glassy As₃₂Sb₁₄S₅₄ by ML-HSE06 (remark: a learned potential made the glass) => estimated gap without tail states 2.41 eV
glassy 80.2GeO₂–15.6Ta₂O₅–4.2Y₂O₃ (mol%) by ML-HSE06 (remark: a learned potential made the glass) => estimated gap with tail states 4.83 eV
glassy Si₀.₆₅La₀.₃₅O₁.₂₆N₀.₃₇₆ by ML-r²SCAN (remark: a learned potential made the glass) => estimated gap with tail states 3.47 eV
amorphous Si14Ga4Te65Se17 by ML-r2SCAN+D3 (remark: a learned potential made the glass) => estimated gap without tail states 1.12 eV
glassy Al₀.₅₈Si₀.₄₂O₁.₃₃N₀.₂₅₃ by ML-r²SCAN (remark: a learned potential made the glass) => estimated gap with tail states 3.65 eV
amorphous Al55Si37La8 oxynitride with 11% N by ML-r²SCAN (remark: a learned potential made the glass) => estimated gap with tail states 3.58 eV
glassy Ge₁₉As₂₂S₅₉ by ML-r2SCAN+D3 (remark: a learned potential made the glass) => estimated gap without tail states 2.22 eV
glassy Si₀.₈₄Mg₀.₁₆O₁.₀₁₈N₀.₅₄₈ by ML-HSE06 (remark: a learned potential made the glass) => estimated gap with tail states 4.49 eV
glassy Se₃₉S₆₁ by ML-r2SCAN+D3 (remark: a learned potential made the glass) => estimated gap without tail states 2.12 eV
glassy Au₂₅Sb₁₆Se₃₄Ga₂₅ by ML-r2SCAN+D3 (remark: a learned potential made the glass) => estimated gap without tail states 1.71 eV
glassy 64Ga₂O₃–21Sc₂O₃–15Ta₂O₅ (mol%) by ML-r²SCAN (remark: a learned potential made the glass) => estimated gap with tail states 3.66 eV
glassy As₁₈Sb₁₂S₅₅Se₁₅ by ML-HSE06 (remark: a learned potential made the glass) => estimated gap without tail states 2.21 eV